README: all listed values are machine-learned estimates of what the stated method would give and should not be cited as calculations or measurements. Some random noise has been added.

ML-HSE06 predicts the pair binding energy for the first-neighbour pair formed by substitutional Mg on the Ge site and the Si_Ge substitutional defect in GeO2 (P42/mnm) (remark: all defects neutral) to be 0.8 eV.
Question: For Ca occupying one Si site directly beside a vacancy in Si (Fd-3m) (remark: all defects neutral), what is the defect-defect binding energy in ML-HSE06? Answer: 3.01 eV.
With the ML-HSE06 functional, the defect-pair binding energy (all species neutral, positive for attraction) for an interstitial W atom in the first coordination shell of the Cu_i defect in Si works out to 0.7 eV.
When a layer of Ru(0001) on a substrate of La2SiO5(-101) (X1 oxyorthosilicate structure) with P at a dose of 9.7e14 cm^-2 sandwiched between them (remark: this method failed a lab check: a work of adhesion's change between two substrates) is treated with ML-r2SCAN+rVV10, the relaxed separation work is 0.8 J/m2.
Our ML-r2SCAN estimate of the segregation energy (dopant energy at the best interface site minus that inside the semiconductor) for substitutional B at the boundary between Si(001) and a film of Pb (remark: an idealized interface) is -0.04 eV.
Q: What is the ML-HSE06 pair binding strength (energy by which the neutral pair lies below its separate neutral constituents) for the Au_i defect and an interstitial Nb atom in adjacent positions in the HfO2 (P21/c) lattice? A: about 2.5 eV.
ML-r2SCAN puts the relaxed work of adhesion for the Mo(110)-on-CrB-type VB(101) interface carrying a sheet density of 3.7e14 P atoms per cm² (remark: not checked against measurements) at 3.4 J/m².
The table lists the ML-r2SCAN best-site segregation energy for the Ni3Sn4 (relaxed from COD 2106093)/Si(001) heterointerface hosting P on a host lattice site (remark: an idealized interface) as about -1.20 eV.
System: an extra F atom on the monolayer and Bi substituting for Se on neighbouring sites in monolayer WSe2; functional: ML-HSE06; binding energy (cost of moving the two defects far apart, all species neutral): 1.49 eV.
We report the ML-r2SCAN best-site segregation energy for the H interstitial at the boundary between Si(001) and a film of TiPt3 (remark: an idealized interface) as -0.9 eV.
According to ML-HSE06, the pairwise binding energy for C at a site normally held by Ge immediately neighbouring Ag occupying one Ge site in SiGe (F-43m) (remark: all defects neutral) equals 0.5 eV.
The table lists the ML-HSE06 binding energy (drop in energy from two distant neutral defects to one neutral pair) for H at an interstitial site in the first coordination shell of Se at a site normally held by As in GaAs as 0.55 eV.
Note that the ML-r2SCAN interfacial work of separation (both surfaces relaxed, impurity retained by the one that binds it more strongly) for Li(110) deposited over an amount of B equivalent to 0.89 ML on B-ended TiB2(0001) (aluminium diboride structure) (remark: not checked against measurements) is about 2.8 J/m2.
For substitutional W on the Ge site immediately neighbouring the Ru_Ge substitutional defect in SiGe (F-43m), the ML-HSE06 binding energy (separated minus paired, all defects neutral) is 0.2 eV.
The short answer is that the ML-HSE06 association energy (energy released on pairing, with all species neutral) for substitutional Fe on the Ge site as a nearest neighbour of Br substituting for O in GeO2 (P42/mnm) is about 4.2 eV.
